Machine-learning estimates, not calculations

Calculations on cubic lead telluride (111) covered by rhombohedral cadmium chloride (0001) with ML-r2SCAN+rVV10 yield a work of separation W_sep of 0.14 J m⁻².

With ML-r2SCAN+rVV10, we obtain for cubic sodium fluoride (100) covered by cubic Sc4C3(100) a work of separation W_sep of 0.88 J m⁻².

With ML-r2SCAN+rVV10, we obtain for C40 niobium digermanide (10-10) covered by cubic FeCo(110) a work of separation W_sep of 3.43 J m⁻².

With ML-r2SCAN+rVV10, we obtain for cubic scandium monosulfide (100) covered by tetragonal TaMoN(001) a work of separation W_sep of 1.03 J m⁻².

With ML-r2SCAN+rVV10, we obtain for antiperovskite Sr3BiN(110) covered by cubic silicon(110) a work of separation W_sep of 1.5 J m⁻².

Calculations on C15 NdMg2(111) covered by hexagonal niobium gallium carbide (0001) with ML-r2SCAN+rVV10 yield a work of separation W_sep of 3.11 J m⁻².

Calculations on tetragonal zinc germanium phosphide (100) covered by rhombohedral lanthanum aluminate (01-12) with ML-r2SCAN+rVV10 yield a work of separation W_sep of 1.6 J m⁻².

Calculations on Pm-3m YPt3(111) on P-3m1 Co2AlSi2(0001) with ML-r2SCAN+rVV10 yield a work of separation W_sep of 3.31 J m⁻².

Calculations on iridium(001) on a vanadium monoboride (101) (CrB type) substrate with ML-r2SCAN+rVV10 (remark: this method has passed no lab check, and failed one on pairs that react) yield a work of separation W_sep of 5.41 J m⁻².

With ML-r2SCAN+rVV10, we obtain for cubic barium telluride (100) covered by cubic gallium phosphide (100) a work of separation W_sep of 0.57 J m⁻².

With ML-r2SCAN+rVV10, we obtain for tetragonal TiAlN2(001) [rock salt (100)] covered by titanium disilicide (001) (Fddd) a work of separation W_sep of 2.53 J m⁻².

Calculations on tetragonal barium triselenide (100) covered by fcc rhodium(111) with ML-r2SCAN+rVV10 (remark: this method failed a lab check: work of separation) yield a work of separation W_sep of 2.6 J m⁻².